Estimated by a model fitted to DFT

Ru7B3(0001) [P63mc] on Na2O(111) [Fm-3m] | surrogate r2SCAN+rVV10 (remark: this method failed a lab check: work of separation) | interfacial work of separation: 1.6 J m-2
Pm-3m PdCu3(100) on Pnma CaSnO3(010) | surrogate r2SCAN+rVV10 (remark: this method failed a lab check: work of separation) | interfacial work of separation: 1.87 J m-2
ScGe(111) [Cmcm] on Mo2N(001) [I41/amd] | surrogate r2SCAN+rVV10 | interfacial work of separation: 2.75 J m-2
TiN(100) [Fm-3m] on PdTe(0001) [P63/mmc] | surrogate r2SCAN+rVV10 | interfacial work of separation: 1.59 J m-2
Pm-3m FeCo(110) on Fm-3m CoSi2(111) | surrogate r2SCAN+rVV10 | interfacial work of separation: 3.96 J m-2
NbP(001) [I41md] on ZnGa2S4(100) [I-4] | surrogate r2SCAN+rVV10 (remark: this method failed a lab check: work of separation) | interfacial work of separation: 2.02 J m-2
Ag(100) [Fm-3m] on ZrGe(001) [Pnma] | surrogate r2SCAN+rVV10 | interfacial work of separation: 1.82 J m-2
Pnma Cr3C(010) on P63/mmc WB2(0001) | surrogate r2SCAN+rVV10 | interfacial work of separation: 6.74 J m-2
Rh(001) on CuAl2-structured Ni2B(101) | surrogate r2SCAN+rVV10 (remark: this method has passed no lab check, and failed one on pairs that react) | interfacial work of separation: 4.61 J m-2
P-3m1 Ta2C(10-10) on P3121 Se(10-10) | surrogate r2SCAN+rVV10 (remark: this method failed a lab check: work of separation) | interfacial work of separation: 5.05 J m-2
Im-3m Nb(100) on Fm-3m Cu(110) | surrogate r2SCAN+rVV10 | interfacial work of separation: 3.8 J m-2
VH2(111) [Fm-3m] on BaSb2O6(10-11) [P-31m] | surrogate r2SCAN+rVV10 (remark: this method failed a lab check: work of separation) | interfacial work of separation: 1.86 J m-2
La2BiO2(101) [I4/mmm] on SrBi2O4(100) [C2/m] | surrogate r2SCAN+rVV10 (remark: this method failed a lab check: work of separation) | interfacial work of separation: 0.5 J m-2
Er(0001) [P63/mmc] on TaRu(101) [P4/mmm] | surrogate r2SCAN+rVV10 | interfacial work of separation: 3.59 J m-2
SrHfO3(001) [Pnma] on CaZrO3(100) [Pnma] | surrogate r2SCAN+rVV10 | interfacial work of separation: 3.22 J m-2
Ba4Sb2O(001) [I4/mmm] on ZrO2(100) [Pca21] | surrogate r2SCAN+rVV10 | interfacial work of separation: 0.91 J m-2